Estimates from a network trained on simulations (not simulated directly):

monoclinic CaZn₂Te₃ (Cc, No. 9), point defect Zn_Te / ML-HSE06 (remark: further charges may be stable) / acceptor ionization energy (0/-1) 1.81 eV
CuAl3As2Se2 (P-4m2), C on As's site / ML-r²SCAN with HSE06 band edges (remark: further charges may be stable) / acceptor ionization energy (0/-1) 0.10 eV
monoclinic Li₃BAs₂ (P2₁/c, No. 14), point defect Se_As / ML-r²SCAN with HSE06 band edges (remark: further charges may be stable) / acceptor ionization energy (0/-1) 1.73 eV
rhombohedral Ba₃La₄O₉ (R-3m, No. 166), point defect Ba_La / ML-HSE06 (remark: further charges may be stable) / acceptor ionization energy (0/-1) 0.67 eV
chalcopyrite BeGeAs₂, point defect V_As / ML-HSE06 (remark: further charges may be stable) / acceptor ionization energy (0/-1) 0.65 eV
cubic Y₃Cu₃Sb₄ (I-43d, No. 220), point defect O_Sb / ML-HSE06 (remark: further charges may be stable) / acceptor ionization energy (0/-1) 0.48 eV
trigonal Tl₂PbGeS₄ (P-3c1, No. 165), point defect Fe_Ge / ML-r²SCAN+rVV10 with HSE06 band edges (remark: further charges may be stable) / acceptor ionization energy (0/-1) 0.35 eV
tetragonal In₂SiSe (I-42d, No. 122), point defect P_Si / ML-r²SCAN with HSE06 band edges (remark: further charges may be stable) / acceptor ionization energy (0/-1) 1.31 eV
Mg2PN3 (Cmc21), Li on Mg's site / ML-r²SCAN with HSE06 band edges (remark: further charges may be stable) / acceptor ionization energy (0/-1) 0.73 eV
monoclinic BS₂ (P2₁/c, No. 14), point defect F_S / ML-HSE06 (remark: further charges may be stable) / acceptor ionization energy (0/-1) 1.65 eV
orthorhombic Ba₅Sb₄ (Cmce, No. 64), point defect Zr_Sb / ML-r²SCAN+rVV10 with HSE06 band edges (remark: further charges may be stable) / acceptor ionization energy (0/-1) 0.51 eV
rhombohedral KZn₂(BTe₃)Br₂ (R32, No. 155), point defect V_Br / ML-HSE06 (remark: further charges may be stable) / acceptor ionization energy (0/-1) 2.33 eV
tetragonal TlAgMoS₄ (I-4, No. 82), point defect V_S / ML-r²SCAN+rVV10 with HSE06 band edges (remark: further charges may be stable) / acceptor ionization energy (0/-1) 1.68 eV
tetragonal SrZnPF (P4/nmm, No. 129), point defect Cu_Sr / ML-r²SCAN with HSE06 band edges (remark: further charges may be stable) / acceptor ionization energy (0/-1) 0.23 eV
trigonal BaPb₂O₃ (P-3, No. 147), point defect V_Ba / ML-HSE06 (remark: further charges may be stable) / acceptor ionization energy (0/-1) 0.50 eV
monoclinic Al₂O₃ (C2/m, No. 12), point defect Mg_Al / ML-HSE06 (remark: further charges may be stable) / acceptor ionization energy (0/-1) 0.62 eV